Au4Ga3Sn3 intermetallic [P2_1/c]
functional: ML-r²SCAN
phonon-limited resistivity at 300 K: 30.8 μΩ cm

manganese technetium phosphide Mn3Tc2P [C2/m]
functional: ML-r²SCAN
phonon-limited resistivity at 300 K: 100 μΩ cm

Hf8C3N [R-3m]
functional: ML-r²SCAN
phonon-limited resistivity at 300 K: 40.1 μΩ cm

Tm2CoGe2 [C2/m]
functional: ML-r²SCAN
phonon-limited resistivity at 300 K: 76 μΩ cm

Ba3Ga13Pd4Rh3 intermetallic [Cm]
functional: ML-r²SCAN
phonon-limited resistivity at 300 K: 50 μΩ cm

scandium iron silicide Sc2FeSi2 [Immm]
functional: ML-PBEsol
phonon-limited resistivity at 300 K: 68 μΩ cm

GeIn4Sc3Si5 [Amm2]
functional: ML-r²SCAN
phonon-limited resistivity at 300 K: 26.2 μΩ cm

VNbO [P4/nmm]
functional: ML-r²SCAN
phonon-limited resistivity at 300 K: 27.1 μΩ cm

magnesium selenide MgSe5 [Cmcm]
functional: ML-PBEsol
phonon-limited resistivity at 300 K: 51 μΩ cm

zirconium gallium carbide Zr4GaC2 [R-3m]
functional: ML-r²SCAN
phonon-limited resistivity at 300 K: 36.4 μΩ cm

Tb2SnC [P63/mmc]
functional: ML-r²SCAN
phonon-limited resistivity at 300 K: 32.5 μΩ cm

YAu2In [Fm-3m]
functional: ML-r²SCAN
phonon-limited resistivity at 300 K: 23.3 μΩ cm